Machine-learning estimates, not calculations

1. MgO, defect pair of Hf substituting for Mg and Ti substituting for Mg: surrogate hybrid DFT (HSE06) pairing energy (positive if bound) for (Hf_Mg-Ti_Mg)⁺³ from Hf_Mg⁺² + Ti_Mg⁺¹ -0.73 eV
2. hafnon (HfSiO4), defect pair of P substituting for Si and W substituting for Hf: ML-hybrid DFT (HSE06) pairing energy (positive if bound) for (P_Si-W_Hf)⁻⁵ from P_Si⁻³ + W_Hf⁻² -0.14 eV
3. HfO2 in Pca2_1, No. 29, defect pair of P substituting for Hf and a Mn interstitial defect: estimated hybrid DFT (HSE06) pairing energy (positive if bound) for (P_Hf-Mn_i)⁻³ from P_Hf⁻² + Mn_i⁻¹ 1.41 eV
4. CdTe, migration of the F_Te–v_Te pair, +3 charge state: ML-estimated DFT (r2SCAN) migration barrier 1.1 eV
5. zinc blende SiC, defect pair of a H interstitial defect and a Na interstitial defect: ML-predicted hybrid DFT (HSE06) pairing energy (positive if bound) for (H_i-Na_i)⁺² from H_i⁺¹ + Na_i⁺¹ -0.15 eV
6. Cu, migration of the Lu_Cu–v_Cu pair: surrogate DFT (r2SCAN) migration barrier 1.01 eV
7. TiN, migration of the Se_Ti–v_Ti pair: ML-predicted DFT (r2SCAN) migration barrier 4.03 eV
8. 2H-MoS2, defect pair of As substituting for Mo and Y substituting for Mo: ML-predicted hybrid DFT (HSE06) pairing energy (positive if bound) for (As_Mo-Y_Mo)⁰ from As_Mo⁺¹ + Y_Mo⁻¹ 0.87 eV
9. Si, defect pair of a H interstitial defect and a native Si interstitial: surrogate hybrid DFT (HSE06) pairing energy (positive if bound) for Fermi energy at the conduction band edge 1.79 eV
10. InGaZnO4 in P2/m, No. 10, defect pair of Na substituting for In and W substituting for Ga, alloy in an ordered configuration: ML-estimated hybrid DFT (HSE06) pairing energy (positive if bound) for neutral pair from neutral constituents 5.41 eV
11. ZnTe, defect pair of Sn substituting for Zn and a missing Te atom: ML-predicted hybrid DFT (HSE06) pairing energy (positive if bound) for (Sn_Zn-v_Te)⁰ from Sn_Zn⁰ + v_Te⁰ 0.9 eV
12. ZrO2 in P42/nmc, S migration by the interstitial mechanism, tetragonal, charge -2: ML-DFT (r2SCAN) migration barrier 1.24 eV
13. α-Al2O3 in R-3c, No. 167, defect pair of Y substituting for Al and a H interstitial defect: estimated hybrid DFT (HSE06) pairing energy (positive if bound) for (Y_Al-H_i)⁺¹ from Y_Al⁰ + H_i⁺¹ 0.31 eV
14. Ge, defect pair of a substitutional Ga impurity and a substitutional Sb impurity: ML-hybrid DFT (HSE06) pairing energy (positive if bound) for (Ga_Ge-Sb_Ge)⁰ from Ga_Ge⁻¹ + Sb_Ge⁺¹ 0.44 eV
15. β-Si3N4, defect pair of Sn substituting for Si and Zr substituting for Si: ML-estimated hybrid DFT (HSE06) pairing energy (positive if bound) for Fermi energy at mid-gap -0.09 eV
16. wurtzite GaN in P63mc, Ge on Ga's site next to interstitial Ga: ML-predicted hybrid DFT (HSE06) (remark: shallow levels aren't counted) (+2/0) thermodynamic transition level above the valence band edge 2.9 eV
17. HfZrO4 in Pc, P on Zr's site next to Ti on Hf's site, an ordered alloy: ML-predicted hybrid DFT (HSE06) pairing energy (positive if bound) for (P_Zr-Ti_Hf)⁻² from P_Zr⁻¹ + Ti_Hf⁻¹ 0.18 eV
18. monoclinic Ga2O3, defect pair of F substituting for O and a F interstitial defect: ML-hybrid DFT (HSE06) pairing energy (positive if bound) for (F_O-F_i)⁰ from F_O⁺¹ + F_i⁻¹ 1.17 eV
19. bromellite (BeO), defect pair of B substituting for Be and Cd substituting for Be: ML-estimated hybrid DFT (HSE06) (remark: shallow levels aren't counted) (−1/−3) thermodynamic transition level above the valence band edge 8.27 eV
20. fluorite CeO2, defect pair of Ga substituting for Ce and K substituting for Ce: surrogate hybrid DFT (HSE06) pairing energy (positive if bound) for (Ga_Ce-K_Ce)⁻² from Ga_Ce⁻¹ + K_Ce⁻¹ 1.05 eV
21. ZnO, defect pair of P substituting for Zn and Sn substituting for Zn: ML-estimated hybrid DFT (HSE06) (remark: shallow levels aren't counted) (+5/+3) thermodynamic transition level above the valence band edge 0.91 eV
22. quartz (SiO2) in P3_221, No. 154, defect pair of Hf substituting for Si and Te substituting for O: surrogate hybrid DFT (HSE06) pairing energy (positive if bound) for (Hf_Si-Te_O)⁻¹ from Hf_Si⁰ + Te_O⁻¹ 0.94 eV
23. sinoite (Si2N2O), defect pair of P substituting for Si and Y substituting for Si: ML-estimated hybrid DFT (HSE06) pairing energy (positive if bound) for Fermi energy at mid-gap 1.2 eV
24. 2H-WSe2, defect pair of Mo substituting for W and Re substituting for W: ML-predicted hybrid DFT (HSE06) pairing energy (positive if bound) for (Mo_W-Re_W)⁺¹ from Mo_W⁰ + Re_W⁺¹ -0.16 eV
25. ZnSe, defect pair of Cl substituting for Se and Re substituting for Zn: ML-hybrid DFT (HSE06) (remark: shallow levels aren't counted) (+2/+1) thermodynamic transition level below the conduction band edge 1.31 eV
26. alpha-quartz GeO2 in P3_121, No. 152, defect pair of P substituting for Ge and Ti substituting for Ge: ML-estimated hybrid DFT (HSE06) pairing energy (positive if bound) for (P_Ge-Ti_Ge)⁻¹ from P_Ge⁻¹ + Ti_Ge⁰ 0.81 eV
27. diamond (C), defect pair of a substitutional Cl impurity and a substitutional Mo impurity: ML-predicted hybrid DFT (HSE06) pairing energy (positive if bound) for (Cl_C-Mo_C)⁻² from Cl_C⁻¹ + Mo_C⁻¹ 4.86 eV
28. TiO2 in P42/mnm, Ge migration by the interstitial mechanism, rutile, charge +2: ML-predicted hybrid DFT (HSE06) migration barrier 1.12 eV
29. cubic Y2O3 in Ia-3, In on Y's site next to Lu on Y's site: ML-predicted hybrid DFT (HSE06) pairing energy (positive if bound) for (In_Y-Lu_Y)⁰ from In_Y⁰ + Lu_Y⁰ 0.05 eV
30. hcp Co in P6_3/mmc, No. 194, migration of the N_Co–v_Co pair: ML-predicted DFT (r2SCAN) migration barrier 0.88 eV
31. bixbyite In2O3, defect pair of Si substituting for In and a Cu interstitial defect: ML-hybrid DFT (HSE06) pairing energy (positive if bound) for Fermi level at the host's own trapped hole's level -1.17 eV
32. rhombohedral LaAlO3, defect pair of Re substituting for Al and Zr substituting for Al: surrogate hybrid DFT (HSE06) pairing energy (positive if bound) for Fermi energy at the valence band edge -0.48 eV